Machine-learning estimates, not calculations

Within surrogate r2SCAN+rVV10, rhodium(110) (Fm3̄m)/NdMg₂(111) (Fd3̄m) is found to have a work of separation per unit area of 4.3 J m-2.
Within surrogate r2SCAN+rVV10, R-3m Bi(01-12) on Pnma Ca2Si(100) (remark: this method failed a lab check: work of separation) is found to have a work of separation per unit area of 1.1 J m-2.
Within surrogate r2SCAN+rVV10, MgPd(110) (Pm3̄m)/lanthanum dihydride (111) (Fm3̄m) is found to have a work of separation per unit area of 1.6 J m-2.
Within surrogate r2SCAN+rVV10, PdCoO₂(011̄2) (R3̄m)/boron subphosphide (101̄1) (R3̄m) (remark: this method failed a lab check: work of separation) is found to have a work of separation per unit area of 2.8 J m-2.
copper gallium diselenide (101) (I4̄2d)/zinc germanium arsenide (101) (I4̄2d) was studied in surrogate r2SCAN+rVV10, where its work of separation per unit area equals 0.6 J m-2.
Within surrogate r2SCAN+rVV10, scandium monosulfide (100) (Fm3̄m)/MgAg(100) (Pm3̄m) is found to have a work of separation per unit area of 1 J m-2.
Within surrogate r2SCAN+rVV10, lithium(110) deposited on TiAl-terminated Ti₃AlN(111) (remark: this method has passed no lab check, and failed one on pairs that react) is found to have an interface separation energy of 1.9 J m-2.
Within surrogate r2SCAN+rVV10, Fm-3m Al(111) on Pnma Cr3C2(001) is found to have a work of separation per unit area of 3.9 J m-2.
Within surrogate r2SCAN+rVV10, germanium telluride (110) (Fm3̄m)/barium stannate (110) (Pm3̄m) is found to have a work of separation per unit area of 1.3 J m-2.
Within surrogate r2SCAN+rVV10, aluminum(001) deposited on calcium fluoride (110) (remark: this method failed a lab check: a work of adhesion's change between two substrates) is found to have an interface separation energy of 0.4 J m-2.
Within surrogate r2SCAN+rVV10, iron(110) deposited on Mg-terminated magnesium diboride (0001) (remark: this method has passed no lab check, and failed one on pairs that react) is found to have an interface separation energy of 3.1 J m-2.
potassium azide (001) (I4/mcm)/Cu₂CdSiTe₄(001) (I4̄2m) was studied in surrogate r2SCAN+rVV10, where its work of separation per unit area equals 0.4 J m-2.
Within surrogate r2SCAN+rVV10, C2/m CoGe(001) on Fm-3m YH2(111) is found to have a work of separation per unit area of 2.4 J m-2.
Ti₂GaN(0001) (P6₃/mmc)/Ag₃Sn(100) (Pmmn) was studied in surrogate r2SCAN+rVV10, where its work of separation per unit area equals 3.7 J m-2.
vanadium diboride (101̄2) (P6/mmm)/calcium(110) (Fm3̄m) was studied in surrogate r2SCAN+rVV10, where its work of separation per unit area equals 2.6 J m-2.
Within surrogate r2SCAN+rVV10, PmPo(100) (Fm3̄m)/cobalt monosilicide (110) (P2₁3) is found to have a work of separation per unit area of 1.7 J m-2.
RuGa₂(010) (Fddd)/krypton difluoride (101) (I4/mmm) was studied in surrogate r2SCAN+rVV10, where its work of separation per unit area equals 4.3 J m-2.
ScRh₃(111) (Pm3̄m)/HfMo₂(111) (Fd3̄m) was studied in surrogate r2SCAN+rVV10, where its work of separation per unit area equals 5.2 J m-2.
TbHg(111) (Pm3̄m)/lanthanum monoselenide (100) (Fm3̄m) was studied in surrogate r2SCAN+rVV10, where its work of separation per unit area equals 1.4 J m-2.
Within surrogate r2SCAN+rVV10, bismuth phosphate (101̄0) (P3₁21)/yttrium pyrogermanate (100) (P4₃2₁2) is found to have a work of separation per unit area of 1.3 J m-2.
P63/mmc Lu(0001) on Fm-3m Rb2TeCl6(111) was studied in surrogate r2SCAN+rVV10 (remark: this method failed a lab check: work of separation), where its work of separation per unit area equals 3 J m-2.
Within surrogate r2SCAN+rVV10, ruthenium aluminide (100) (Pm3̄m)/SmSI(0001) (R3̄m) (remark: this method failed a lab check: work of separation) is found to have a work of separation per unit area of 1.1 J m-2.
Fd-3m ZrW2(110) on Fd-3m LaNi2(110) was studied in surrogate r2SCAN+rVV10, where its work of separation per unit area equals 4.5 J m-2.
molybdenum diboride (101̄4) (R3̄m)/Hf₂N₂S(0001) (P3̄m1) was studied in surrogate r2SCAN+rVV10 (remark: this method failed a lab check: work of separation), where its work of separation per unit area equals 2 J m-2.